# Values estimated by a neural network for materials that may not exist

When Zr2AuZn4Sb3 (P-4m2, tetragonal) is calculated with ML-DFT-r2SCAN, the bulk modulus is 91 GPa. When CaInScO4 (Imma, orthorhombic) is calculated with ML-DFT-r2SCAN, the bulk modulus is 138 GPa. We ran ML-DFT-r2SCAN on BaGa2Cu3Si2Rh4 (P2_1/c, monoclinic) and found that its bulk modulus is 116 GPa. We ran ML-DFT-r2SCAN on potassium hexachlororhenate(IV) (Cmcm, orthorhombic) and found that its bulk modulus is 16 GPa.